Machine-learning estimates, not calculations

Q: What does estimated DFT-HSE06 give for an As_Hf-Sc_Hf pair in hafnium oxide (HfO2) (space group Pca21)?
A: The Eb (positive if bound) for (As_Hf–Sc_Hf)^4- from As_Hf^3- + Sc_Hf^- is -0.21 eV.

Task: estimate the estimated DFT-HSE06 result for La on W's site next to interstitial Li in 2H-WSe2 (space group P63/mmc).
Answer: Eb (positive if bound) for (La_W–Li_i)^+ from La_W^0 + Li_i^+ 0.25 eV